Estimates, from a fitted model

For each compound: ML-estimated lattice parameter a [nm]; ML-estimated Debye temperature [K]; ML-estimated elastic modulus [GPa]; ML-estimated bulk modulus [GPa]; ML-estimated formation enthalpy [eV/atom]
P6/m Ce₇Ni₇.₂₁Ge₀.₇₉In₆ 0.889, 230, 87, 77, -0.54
Fm-3m Pb0.591Cd0.2715Zn0.0055Sr0.132F2 0.6192, 239, 63, 64, -2.59
P6₃/m Zn₂Si₃SnO₉ 0.916, 434, 105, 87, -2.53
Li₃NbSb₅ (lithium niobium antimonide) (P6₃/mcm) 0.853, 220, 49.4, 38.9, -0.40
Fd3̄m Zn₀.₆₁Ni₀.₄₅Mg₀.₀₇₇₆Sc₁.₈₆₂₄O₄ 0.940, 594, 197, 184, -3.16
Fm3̄m FeC₀.₇₁N₀.₂₉ 0.4891, 557, 249, 217, 0.06
R3̄ MnPF₆ 0.5875, 265, 28.3, 14.8, -2.77
Nb₀.₉Hf₀.₁As (niobium hafnium arsenide) (I4₁md) 0.3990, 431, 230, 171, -0.77
P2₁3 Hg₃PBrO₄ 0.815, 179, 47.5, 59, -1.29
P-3 BaNa2MnV2O8 0.5660, 393, 86, 72, -2.57
Pa3̄ RbAlH₆O₂F₆ 0.782, 339, 35.1, 24.1, -2.20
Im3̄ SrIr₄Sb₉Sn₃ 0.927, 242, 124, 106, -0.41
BaRe₂Si₂ (barium rhenium silicide) (I4/mmm) 0.4359, 285, 141, 84, -0.33
Zr₀.₇₆Sc₀.₂₄O₁.₉₃₄₆ (zirconium scandium oxide) (P4₂/nmc) 0.4547, 536, 206, 180, -3.78
P63/mmc CaSbPd 0.4816, 253, 81, 69, -0.96
Sm-Y compound Sm₀.₉₅Y₀.₀₅ (R3̄m) 0.4515, 168, 49.7, 37.8, -0.04
DyGa₃F₁₂ (dysprosium gallium fluoride) (P3₁12) 0.659, 349, 73, 42.5, -3.29
I4/mmm CaCd₃P₂S 0.4317, 276, 83, 59, -0.74
P4/nmm SiNiP 0.4506, 509, 187, 137, -0.42
P4₂/mmc NNiTb 0.3764, 350, 183, 151, -1.13
Ba-Sn-Rh compound BaSnRh (P2₁3) 0.677, 191, 59, 48.1, -0.67
Fm-3m Rb2MoCl6 0.984, 162, 18.6, 14.8, -1.69
P6₃/mmc K₃Na₀.₃Ag₀.₇Os₂O₉ 0.703, 251, 45.2, 42.3, -1.42
Pm-3m CoNiP2 0.4266, 460, 219, 169, -0.52